ML estimates.

ML-r2SCANh run on rhombohedral ZnIn2GaP3Se (R-3m) finished: predicted band gap including spin-orbit coupling = 1.58 eV
ML-DFT-r2SCAN run on monoclinic Ba6Sr9Mg5Sn10 (P2_1/c) finished: bulk modulus = 27 GPa
ML-DFT-r2SCAN run on tetragonal LaNiRhP2 (P4/nmm) finished: ε″(633 nm) = 14.5
ML-r2SCAN with HSE06's shift run on glassy 39.1Ga2O3·55.1ZnO·5.8Ta2O5 (remark: a learned potential made the glass; this method failed a lab check) finished: real part of the refractive index at 633 nm = 1.940